Estimated by a model fitted to DFT

{"compound": "BaSnF6 (01-12) (R-3) grown on CaZnF4 (001) (I41/a)", "method": "ML-predicted r2SCAN+rVV10", "work of separation (WoS) [J/m2]": 0.8}
{"compound": "I4/mmm NbPd3(112) on R-3c IrF3(01-12)", "method": "ML-predicted r2SCAN+rVV10", "remark": "this method failed a lab check: work of separation", "work of separation (WoS) [J/m2]": 2.3}
{"compound": "Pd7Se2 (001) (P21/c) grown on BeF2 (10-10) (P3121)", "method": "ML-predicted r2SCAN+rVV10", "remark": "this method failed a lab check: work of separation", "work of separation (WoS) [J/m2]": 0.5}
{"compound": "Mg3Sb2 (0001) (P-3m1) grown on Al2O3 (01-12) (R-3c)", "method": "ML-predicted r2SCAN+rVV10", "work of separation (WoS) [J/m2]": 1.1}
{"compound": "Pd4S (110) (P-421c) grown on TlBiS2 (0001) (R-3m)", "method": "ML-predicted r2SCAN+rVV10", "remark": "this method failed a lab check: work of separation", "work of separation (WoS) [J/m2]": 1.5}
{"compound": "Nb3B4 (001) (Immm) grown on Li3Sb (110) (Fm-3m)", "method": "ML-predicted r2SCAN+rVV10", "remark": "this method failed a lab check: work of separation", "work of separation (WoS) [J/m2]": 1.8}
{"compound": "CoSn2 (100) (I4/mcm) grown on NaCl (110) (Fm-3m)", "method": "ML-predicted r2SCAN+rVV10", "remark": "this method failed a lab check: work of separation", "work of separation (WoS) [J/m2]": 0.3}
{"compound": "YSi2 (101) (I41/amd) grown on AuSn (0001) (P63/mmc)", "method": "ML-predicted r2SCAN+rVV10", "work of separation (WoS) [J/m2]": 2.4}
{"compound": "NaF (100) (Fm-3m) grown on Xe (111) (Fm-3m)", "method": "ML-predicted r2SCAN+rVV10", "work of separation (WoS) [J/m2]": 0.1}
{"compound": "4H-type SiC (10−10)–Li (110) interface", "method": "ML-predicted r2SCAN+rVV10", "remark": "this method failed its lab check", "interfacial cleavage energy [J/m2]": 2.9}
{"compound": "YAg (111) (Pm-3m) grown on VP (10-10) (P63/mmc)", "method": "ML-predicted r2SCAN+rVV10", "work of separation (WoS) [J/m2]": 2.6}
{"compound": "Li2O (110)–Li (110) interface", "method": "ML-predicted r2SCAN+rVV10", "remark": "this method failed a lab check: a work of adhesion's change between two substrates", "interfacial cleavage energy [J/m2]": 0.9}
{"compound": "ZnSb (100) (Pbca) grown on NaCl (100) (Fm-3m)", "method": "ML-predicted r2SCAN+rVV10", "work of separation (WoS) [J/m2]": 0.2}
{"compound": "Hf (10-11) (P63/mmc) grown on PaIr3 (111) (Pm-3m)", "method": "ML-predicted r2SCAN+rVV10", "work of separation (WoS) [J/m2]": 4.7}
{"compound": "Ba3P2O8 (0001) (R-3m) grown on MgB9N (0001) (R-3m)", "method": "ML-predicted r2SCAN+rVV10", "work of separation (WoS) [J/m2]": 0.8}
{"compound": "TaRu (101) (P4/mmm) grown on La2Hf2O7 (110) (Fd-3m)", "method": "ML-predicted r2SCAN+rVV10", "remark": "this method failed a lab check: work of separation", "work of separation (WoS) [J/m2]": 1.3}
{"compound": "ThRh3 (110) (Pm-3m) grown on SrHfO3 (001) (Pnma)", "method": "ML-predicted r2SCAN+rVV10", "remark": "this method failed a lab check: work of separation", "work of separation (WoS) [J/m2]": 2.3}
{"compound": "LuIr2 (100) (Fd-3m) grown on YCu5 (10-10) (P6/mmm)", "method": "ML-predicted r2SCAN+rVV10", "work of separation (WoS) [J/m2]": 3.7}
{"compound": "C2/m BiSe2(100) on I4/mmm Ba2ZrO4(001)", "method": "ML-predicted r2SCAN+rVV10", "work of separation (WoS) [J/m2]": 0.8}
{"compound": "YMg (110) (Pm-3m) grown on TiC (100) (Fm-3m)", "method": "ML-predicted r2SCAN+rVV10", "work of separation (WoS) [J/m2]": 2.4}
{"compound": "LaMg2 (111) (Fd-3m) grown on RuO2 (110) (P42/mnm)", "method": "ML-predicted r2SCAN+rVV10", "work of separation (WoS) [J/m2]": 5}
{"compound": "Ca3Ti2O7 (100) (Cmc21) grown on LaAlO3 (110) (Pm-3m)", "method": "ML-predicted r2SCAN+rVV10", "work of separation (WoS) [J/m2]": 1.1}
{"compound": "PtSn (10-11) (P63/mmc) grown on ThSe2 (001) (Pnma)", "method": "ML-predicted r2SCAN+rVV10", "remark": "this method failed a lab check: work of separation", "work of separation (WoS) [J/m2]": 1.5}
{"compound": "Pd2Si (11-21) (P-62m) grown on BaBr2 (001) (Pnma)", "method": "ML-predicted r2SCAN+rVV10", "remark": "this method failed a lab check: work of separation", "work of separation (WoS) [J/m2]": 0.5}
{"compound": "ScAl3 (110) (Pm-3m) grown on Ga2AsP (100) (P-4m2) [zincblende (110)]", "method": "ML-predicted r2SCAN+rVV10", "remark": "this method failed a lab check: work of separation", "work of separation (WoS) [J/m2]": 2}
{"compound": "P-6m2 MoP(10-10) on I4/mcm Zr2Si(101)", "method": "ML-predicted r2SCAN+rVV10", "work of separation (WoS) [J/m2]": 3.3}
{"compound": "MnIr (112) (P4/mmm) grown on MnSb (10-10) (P63/mmc)", "method": "ML-predicted r2SCAN+rVV10", "work of separation (WoS) [J/m2]": 2.7}
{"compound": "CuS (0001) (P63/mmc) grown on Y4C5 (010) (Pbam)", "method": "ML-predicted r2SCAN+rVV10", "work of separation (WoS) [J/m2]": 4}
{"compound": "Ir(111) on CoSi2(111) (fluorite structure)", "method": "ML-predicted r2SCAN+rVV10", "remark": "this method has passed no lab check, and failed one on pairs that react", "interfacial cleavage energy [J/m2]": 4.4}
{"compound": "PtCoO2 (0001) (R-3m) grown on Zr2InN (0001) (P63/mmc)", "method": "ML-predicted r2SCAN+rVV10", "work of separation (WoS) [J/m2]": 7.1}
{"compound": "CaSnO3 (100) (Pnma) grown on CaF2 (110) (Fm-3m)", "method": "ML-predicted r2SCAN+rVV10", "work of separation (WoS) [J/m2]": 1.2}
{"compound": "Cu2GeTe3 (010) (Imm2) grown on Cu2CdGeTe4 (001) (I-42m)", "method": "ML-predicted r2SCAN+rVV10", "remark": "this method failed a lab check: work of separation", "work of separation (WoS) [J/m2]": 0.4}